Output of a DFT surrogate for possibly hypothetical materials.

Q: What does ML-r2SCAN+rVV10 give for the (12-31) surface of EuTa2WS6 (P-6) (from the bulk band edges)?
A: The valence band maximum below the vacuum level is 4.41 eV.

Task: estimate the ML-hybrid DFT (HSE06) result for La2OTe2(11-1) surface (C2) (from the bulk band edges).
Answer: valence band maximum below the vacuum level 5.13 eV

Task: estimate the ML-DFT (r2SCAN) result for MgSe2S5(010) surface (Cm) (from the bulk band edges).
Answer: valence band maximum below the vacuum level 5.77 eV

Task: estimate the ML-DFT (r2SCAN) result for YInAs2(10-13) surface (P3m1) (from the bulk band edges).
Answer: valence band maximum below the vacuum level 4.48 eV

Q: What does ML-hybrid DFT (HSE06) give for SrMn2O3(101) surface (Immm) (from the bulk band edges)?
A: The valence band maximum below the vacuum level is 3.24 eV.

Q: What does ML-DFT (r2SCAN) give for La2Hf2O7(110) surface (Cmc21) (from the bulk band edges)?
A: The valence band maximum below the vacuum level is 5.71 eV.

Task: estimate the ML-hybrid DFT (HSE06) result for RaGe(VO4)2(001) surface (C2/m) (from the bulk band edges).
Answer: valence band maximum below the vacuum level 5.70 eV

Q: What does ML-r2SCAN+rVV10 give for NdGaTe2(210) surface (P21/m) (from the bulk band edges) (remark: 4f levels left out)?
A: The valence band maximum below the vacuum level is 4.51 eV.

Task: estimate the ML-r2SCAN+rVV10 result for Ra2Ba2CuAsS3(10-10) surface (P63/mmc) (from the bulk band edges).
Answer: valence band maximum below the vacuum level 2.74 eV

Q: What does ML-DFT (r2SCAN) give for the (310) surface of MgIn2S4 (Fd-3m) (from the bulk band edges)?
A: The valence band maximum below the vacuum level is 6.92 eV.

Task: estimate the ML-DFT (r2SCAN) result for the (101) surface of Sr15ZnIn16O40 (P1) (from the bulk band edges).
Answer: valence band maximum below the vacuum level 4.81 eV

Q: What does ML-r2SCAN+U give for the (201) surface of MnAl2WO8 (Cmmm) (from the bulk band edges)?
A: The valence band maximum below the vacuum level is 7.61 eV.

Q: What does ML-DFT (r2SCAN) give for MgCa2O3(100) surface (Cmc21) (from the bulk band edges)?
A: The valence band maximum below the vacuum level is 4.40 eV.

Q: What does ML-hybrid DFT (HSE06) give for Ba2YSbO6(11-20) surface (R-3) (from the bulk band edges)?
A: The valence band maximum below the vacuum level is 7.04 eV.

Task: estimate the ML-hybrid DFT (HSE06) result for HgAs2(112) surface (Pna21) (from the bulk band edges).
Answer: valence band maximum below the vacuum level 5.10 eV

Q: What does ML-hybrid DFT (HSE06) give for the (011) surface of Tm2GeS4 (Pnma) (from the bulk band edges) (remark: 4f levels left out)?
A: The valence band maximum below the vacuum level is 6.12 eV.

Q: What does ML-DFT (r2SCAN) give for C20H16(001) surface (P-1) (from the bulk band edges)?
A: The valence band maximum below the vacuum level is 4.76 eV.

Task: estimate the ML-hybrid DFT (HSE06) result for K2Sn(OH)6(10-14) surface (R-3) (from the bulk band edges).
Answer: valence band maximum below the vacuum level 6.75 eV

Task: estimate the ML-DFT (r2SCAN) result for the (31-1) surface of Pa2Hg2GeO10 (C2/m) (from the bulk band edges).
Answer: valence band maximum below the vacuum level 6.72 eV

Task: estimate the ML-DFT (r2SCAN) result for BaSrBiSbO6(210) surface (F-43m) (from the bulk band edges).
Answer: valence band maximum below the vacuum level 4.00 eV

Q: What does ML-hybrid DFT (HSE06) give for BiSbSe3(001) surface (Pnma) (from the bulk band edges)?
A: The valence band maximum below the vacuum level is 5.73 eV.

Task: estimate the ML-r2SCAN+rVV10 result for Cs4RbKBi2(0001) surface (P-6m2) (from the bulk band edges).
Answer: valence band maximum below the vacuum level 1.88 eV

Task: estimate the ML-DFT (r2SCAN) result for HoCuO3(100) surface (Pbcm) (from the bulk band edges) (remark: 4f levels left out).
Answer: valence band maximum below the vacuum level 6.02 eV

Task: estimate the ML-hybrid DFT (HSE06) result for Ruddlesden–Popper NaPrTiO4(210) surface (from the bulk band edges) (remark: 4f levels left out).
Answer: valence band maximum below the vacuum level 6.21 eV

Task: estimate the ML-hybrid DFT (HSE06) result for Fe2F3(20-1) surface (C2/m) (from the bulk band edges).
Answer: valence band maximum below the vacuum level 5.29 eV

Task: estimate the ML-hybrid DFT (HSE06) result for the (100) surface of Li2Pb2CuB4O10 (C2/c) (from the bulk band edges).
Answer: valence band maximum below the vacuum level 6.52 eV

Q: What does ML-r2SCAN+U give for Sr2YGaCr2O7(010) surface (Ima2) (from the bulk band edges)?
A: The valence band maximum below the vacuum level is 4.51 eV.

Q: What does ML-r2SCAN+rVV10 give for La2ScTl3Te12(001) surface (P4/nbm) (from the bulk band edges)?
A: The valence band maximum below the vacuum level is 4.01 eV.

Q: What does ML-DFT (r2SCAN) give for the (012) surface of KNaCaTaAs3 (Pnma) (from the bulk band edges)?
A: The valence band maximum below the vacuum level is 3.46 eV.

Task: estimate the ML-r2SCAN+rVV10 result for MgBe4Te5(1110) surface (I-4m2) (from the bulk band edges).
Answer: valence band maximum below the vacuum level 5.40 eV

Q: What does ML-DFT (r2SCAN) give for the (101) surface of LaWO4Cl (Pnma) (from the bulk band edges)?
A: The valence band maximum below the vacuum level is 8.06 eV.

Task: estimate the ML-DFT (r2SCAN) result for SrAgOF(111) surface (C2/c) (from the bulk band edges).
Answer: valence band maximum below the vacuum level 4.42 eV